Estimated by a model fitted to DFT

1. 4H-SiC, B substituting for Si adjacent to one Mg atom in place of a host C atom: ML-predicted HSE06 binding energy (positive if they attract) (between neutral defects) 3.02 eV